Machine-learning estimates, not calculations

Formula & Case & Theory & Remark & Transition level below conduction band (-2/-3) [eV] \\
\hline
monoclinic HfO2 & substitutional La on the Hf site and B substituting for Hf side by side & estimated HSE06 & shallow levels aren't counted & 0.04 \\